According to ML-DFT-r2SCAN, the (20-1) surface of Na15AuMo8O32 (space group C2/m) has an ionization energy of 4.59 eV.

According to ML-r²SCAN with HSE06 band edges, Ca on Sn's site in Ag2HgSnS4 (space group I-4) (remark: further charges may be stable) has a (0/+1) CTL above the VBM of 0.32 eV.